# Machine-learning estimates for real and hypothetical materials

| compound | space group | system | functional | remark | result |
|---|---|---|---|---|---|
| Tl3SbO4 | P63 | - | ML-r2SCAN | - | static εr 12 |
| MoS2 (moly disulfide) | #194 | Sn(Mo), in the growth that favours it most | ML-r2SCAN+rVV10 with HSE06 band edges | further charges may be stable | formation energy with the Fermi level at midgap 3.2 eV |
| AuTc gate electrode on amorphous HfO2 | - | - | ML-r2SCAN | a learned potential made the glass; this method failed a lab check | Φm,eff 4.6 eV |
| SrScGaO4 | #11 | - | ML-r2SCAN+rVV10 | - | ΔEf -3.1 eV per atom |